formula, symmetry, theory, result
Ca2PdV2O8, C2/m, ML-r²SCAN+rVV10, ρ_calc 4.01 g/cm³
Cd₂Be₃Se₄S, Cmc2₁, ML-r²SCAN+rVV10, cohesive energy E_c 3.68 eV atom⁻¹